| formula | symmetry | method | remark | d(log moment)/d(log volume) |
|---|---|---|---|---|
| MnPd6Zn | P4/mmm | ML-DFT (r2SCAN) | - | 0.40 |
| rhombohedral Sr3Ir2O9 | No. 148 | ML-DFT (r2SCAN) | - | 0.17 |
| Pd3VMn8 | P4/n | ML-DFT (r2SCAN) | - | 0.60 |
| Ti3Fe2Ru10O9 | Fd-3m | ML-DFT (r2SCAN) | - | 0.66 |
| Cr6AlGe | P63/mmc | ML-DFT (r2SCAN) | - | 1.63 |
| rhombohedral Ca3HfFe8 | No. 160 | ML-DFT (r2SCAN) | - | 0.78 |
| Sm12Nb5Co51B12 | Cmm2 | ML-DFT (r2SCAN) | 4f moments left out | 1.42 |
| tetragonal CeCo2Ge2 | No. 129 | ML-DFT (r2SCAN) | - | 3.29 |
| Cd2NiIrO6 | P21/c | ML-r2SCAN+U | - | 0.32 |
| orthorhombic Mn9Ni3TeO16 | No. 49 | ML-r2SCAN+U | - | 0.21 |
| rhombohedral ZrVAl | No. 166 | ML-DFT (r2SCAN) | - | 1.90 |
| trigonal BaTaVO6 | No. 163 | ML-r2SCAN+U | - | 0.36 |
| hexagonal SrNiPt | No. 194 | ML-DFT (r2SCAN) | - | 2.21 |
| BaNi5 | P6/mmm | ML-DFT (r2SCAN) | - | 1.19 |
| KMgMnAs2 | I-4m2 | ML-DFT (r2SCAN) | - | 0.30 |
| Fe2TcO | C2 | ML-DFT (r2SCAN) | - | 0.61 |
| monoclinic NLi5VW2O7 | No. 11 | ML-r2SCAN+U | - | 0.44 |
| NCr5VS2O7 | P21/m | ML-r2SCAN+U | - | 0.33 |
| monoclinic V2Rh4Pt3 | No. 12 | ML-DFT (r2SCAN) | - | 8.37 |
| Ba6Sc6CrSi3S20 | Pm | ML-r2SCAN+rVV10 | - | 0.11 |
| orthorhombic RuIr2O7F | No. 65 | ML-DFT (r2SCAN) | - | 3.79 |
| tetragonal PrCoNi2C | No. 123 | ML-DFT (r2SCAN) | 4f moments left out | 2.02 |
| cubic Cu3BeS4 | No. 215 | ML-DFT (r2SCAN) | - | 1.97 |
| rhombohedral Eu7PdI12 | No. 148 | ML-r2SCAN+rVV10 | - | 0.04 |
| triclinic V3W(PO4)6 | No. 1 | ML-r2SCAN+U | - | 0.17 |
| tetragonal Ti5MoBi2 | No. 139 | ML-DFT (r2SCAN) | - | 5.43 |
| La5Al5GaIr | Pm | ML-DFT (r2SCAN) | - | 2.39 |
| hexagonal As6VTe2 | No. 189 | ML-r2SCAN+rVV10 | - | 0.98 |
| cubic Co20Ge3B6 | No. 225 | ML-DFT (r2SCAN) | - | 1.43 |
| orthorhombic MgMoInSe4 | No. 74 | ML-DFT (r2SCAN) | - | 0.34 |
| hexagonal Sc6CuSb2 | No. 189 | ML-DFT (r2SCAN) | - | 0.28 |
| tetragonal Sc5InMo3Ir | No. 119 | ML-DFT (r2SCAN) | - | 4.21 |